{"compound": "double-layer LuHCl", "method": "ML-r²SCAN+rVV10", "remark": "this method failed a lab check", "interfacial work of separation [J m⁻²]": 0.236}